Mg3Sc7O13F in R3c by ML-r2SCAN meta-GGA → highest longitudinal phonon frequency at gamma 745 cm-1